ML-DFT (r2SCAN) predicts that monoclinic ZnAu₂Ag₂ (C2/m) has an unscreened plasma frequency of 7.98 eV.